Machine-learning estimates, not calculations

We ran ML-predicted r²SCAN+rVV10 on Pm-3m ScPt3(110) on P-3m1 Zr5Te6(10-11) and found that its ideal work of separation is 2.61 J m-2.
We ran ML-predicted r²SCAN+rVV10 on the α2-Ti₃Al (101̄0)/orthorhombic V₆Si₅ (110) interface and found that its ideal work of separation is 4.26 J m-2.
When the rock-salt ThP (100)/hcp Os (0001) interface is calculated with ML-predicted r²SCAN+rVV10, the ideal work of separation is 3.21 J m-2.
When the tetragonal SrWO₄ (001)/tetragonal CaMoO₄ (001) interface is calculated with ML-predicted r²SCAN+rVV10, the ideal work of separation is 1.4 J m-2.
We ran ML-predicted r²SCAN+rVV10 on the tetragonal WSi₂ (101)/chalcopyrite-type CuPN₂ (100) interface (remark: this method failed a lab check: work of separation) and found that its ideal work of separation is 2.79 J m-2.
We ran ML-predicted r²SCAN+rVV10 on the tetragonal V₃B₂ (100)/tetragonal Zr₂Ni (101) interface and found that its ideal work of separation is 4.64 J m-2.
When the B2 HoRh (111)/orthorhombic BaCu₂Se₂ (001) interface is calculated with ML-predicted r²SCAN+rVV10 (remark: this method failed a lab check: work of separation), the ideal work of separation is 2.57 J m-2.
We ran ML-predicted r²SCAN+rVV10 on Sb(0001) on NaTaO3(010) (orthorhombic perovskite structure) (remark: this method failed a lab check: a work of adhesion's change between two substrates) and found that its ideal work of separation is 0.31 J m-2.
We ran ML-predicted r²SCAN+rVV10 on the NaCl-type NdSb (100)/tetragonal TaAs (001) interface and found that its ideal work of separation is 2.11 J m-2.
We ran ML-predicted r²SCAN+rVV10 on the hexagonal PdTe (0001)/cubic NiMnSb (111) interface and found that its ideal work of separation is 2.99 J m-2.
When CuAu (101)/ZnGa₂O₄ (001) is calculated with ML-predicted r²SCAN+rVV10 (remark: this method failed a lab check: a work of adhesion's change between two substrates), the ideal work of separation is 0.98 J m-2.
When the tetragonal HfSiS (001)/cubic BaMoO₃ (100) interface is calculated with ML-predicted r²SCAN+rVV10, the ideal work of separation is 1.03 J m-2.
When R-3m Y2C(0001) on Pm-3m HoTl(111) is calculated with ML-predicted r²SCAN+rVV10, the ideal work of separation is 1.97 J m-2.
When Pnma TiSi(110) on I-42d CuAlS2(110) is calculated with ML-predicted r²SCAN+rVV10 (remark: this method failed a lab check: work of separation), the ideal work of separation is 1.3 J m-2.
When Cu (001)/AlN (112̄0) is calculated with ML-predicted r²SCAN+rVV10 (remark: this method failed its lab check), the ideal work of separation is 1.86 J m-2.
We ran ML-predicted r²SCAN+rVV10 on the cubic LaS (100)/monoclinic HfSe₃ (101̄) interface (remark: this method failed a lab check: work of separation) and found that its ideal work of separation is 1.78 J m-2.